Approximate values from a learned model for materials that may not exist (not simulated directly).

Crystal & Space group & System & Functional & Barrier height for migration [eV] \\
\hline
Zr15V2W31O128 & No. 146 & vanadium hopping between interstitial positions, ion charge: 2, path: the easiest & ML-HSE06 on a learned potential's paths & 1.77 \\